Machine-learning estimates, not calculations

orthorhombic YGe3(010) deposited on AlB2-type YSi2(10-11) by ML-estimated r2SCAN+rVV10 → work of separation W_sep 1.9 J m-2
orthorhombic ZrSi(010) deposited on tetragonal TiGa3(112) by ML-estimated r2SCAN+rVV10 → work of separation W_sep 2.9 J m-2
orthorhombic InGaN2(100) [wurtzite (11-20)] deposited on post-perovskite CaPtO3(010) by ML-estimated r2SCAN+rVV10 → work of separation W_sep 1.4 J m-2
I4/mcm TiSb2(101) on Fm-3m ZrN(100) by ML-estimated r2SCAN+rVV10 → work of separation W_sep 1.6 J m-2
cubic LaPb3(100) deposited on cubic FeSi(100) by ML-estimated r2SCAN+rVV10 (remark: this method failed a lab check: work of separation) → work of separation W_sep 2.3 J m-2
Pnma TiB(210) on Pm-3m YZn(110) by ML-estimated r2SCAN+rVV10 → work of separation W_sep 2.7 J m-2
orthorhombic NiSi(001) deposited on orthorhombic NbB(001) by ML-estimated r2SCAN+rVV10 → work of separation W_sep 4 J m-2
cubic LiZn(110) deposited on tetragonal ZnGeP2(110) by ML-estimated r2SCAN+rVV10 (remark: this method failed a lab check: work of separation) → work of separation W_sep 1.6 J m-2
orthorhombic MoP2(111) deposited on fcc Ac(100) by ML-estimated r2SCAN+rVV10 → work of separation W_sep 2.6 J m-2
hexagonal SrPd5(10-10) deposited on orthorhombic InGaN2(100) [wurtzite (11-20)] by ML-estimated r2SCAN+rVV10 (remark: this method failed a lab check: work of separation) → work of separation W_sep 2.3 J m-2
trigonal BaZnO2(01-12) deposited on tetragonal ZnSnAs2(100) by ML-estimated r2SCAN+rVV10 → work of separation W_sep 1.3 J m-2
P63mc CuI(10-10) on P-3m1 MgO2H2(0001) by ML-estimated r2SCAN+rVV10 → work of separation W_sep 0.2 J m-2
Zn(0001)/CeO2(110) (fluorite type) by ML-estimated r2SCAN+rVV10 (remark: this method failed a lab check: a work of adhesion's change between two substrates) → work of separation W_sep 1.3 J m-2
tetragonal W5Si3(100) deposited on cubic ScPt(110) by ML-estimated r2SCAN+rVV10 → work of separation W_sep 2.4 J m-2
triclinic CaGe2O5(010) deposited on rhombohedral NaHoS2(0001) by ML-estimated r2SCAN+rVV10 → work of separation W_sep 0.5 J m-2
hexagonal LiPd(10-11) deposited on hcp Lu(10-11) by ML-estimated r2SCAN+rVV10 → work of separation W_sep 2.9 J m-2
Cu(001)/VC(001) (rock salt type) by ML-estimated r2SCAN+rVV10 (remark: this method has passed no lab check, and failed one on pairs that react) → work of separation W_sep 2.5 J m-2
cubic CdTe(100) deposited on tetragonal SrHCl(001) by ML-estimated r2SCAN+rVV10 → work of separation W_sep 0.2 J m-2
orthorhombic RuB2(001) deposited on orthorhombic Mg2SiO4(100) by ML-estimated r2SCAN+rVV10 (remark: this method failed a lab check: work of separation) → work of separation W_sep 2.1 J m-2
monoclinic Y2Si2O7(110) deposited on tetragonal ThOTe(001) by ML-estimated r2SCAN+rVV10 → work of separation W_sep 0.4 J m-2
NaTl-type LiGa(100) deposited on rock-salt MgO(100) by ML-estimated r2SCAN+rVV10 (remark: this method failed a lab check: work of separation) → work of separation W_sep 0.7 J m-2
hexagonal Sc5Ge3(10-10) deposited on hexagonal CuS(0001) by ML-estimated r2SCAN+rVV10 → work of separation W_sep 3.7 J m-2
cubic V3Ge(110) deposited on WC-type MoP(10-10) by ML-estimated r2SCAN+rVV10 → work of separation W_sep 4.6 J m-2
cubic MgPd(111) deposited on hexagonal PrBr3(10-10) by ML-estimated r2SCAN+rVV10 (remark: this method failed a lab check: work of separation) → work of separation W_sep 0.5 J m-2
trigonal Ti2O(0001) deposited on δ-ZnCl2(110) by ML-estimated r2SCAN+rVV10 (remark: this method failed a lab check: work of separation) → work of separation W_sep 1.8 J m-2
cubic RhSi(111) deposited on cubic Ge(111) by ML-estimated r2SCAN+rVV10 (remark: this method failed a lab check: work of separation) → work of separation W_sep 2.8 J m-2
Pm-3n V3Sn(100) on R-3c Zr3O(10-11) by ML-estimated r2SCAN+rVV10 → work of separation W_sep 3.5 J m-2
P42/mnm MoO2(001) on P-3m1 Ti2O(10-10) by ML-estimated r2SCAN+rVV10 → work of separation W_sep 4.6 J m-2
orthorhombic CuTe(001) deposited on orthorhombic AgCu2PS4(010) by ML-estimated r2SCAN+rVV10 (remark: this method failed a lab check: work of separation) → work of separation W_sep 0.3 J m-2
Tl(0001)/Mg-terminated MgB2(0001) (aluminium diboride type) by ML-estimated r2SCAN+rVV10 (remark: this method has passed no lab check, and failed one on pairs that react) → work of separation W_sep 1.3 J m-2
Im-3m Na(100) on P4/mmm CuAu(001) by ML-estimated r2SCAN+rVV10 → work of separation W_sep 1.4 J m-2
P42/mnm TaO2(100) on R-3 CaSnF6(01-12) by ML-estimated r2SCAN+rVV10 (remark: this method failed a lab check: work of separation) → work of separation W_sep 1.3 J m-2